Predictions of a model fitted to DFT (not first-principles results)

We ran ML-HSE06 on Sr4Cu2O7 in Cmmm and found that its estimated band gap is 2.03 eV.

When K3PdHS2O6Br2 in Cmc21 is calculated with ML-r2SCAN, the mean electron mass is 2.19 m_e.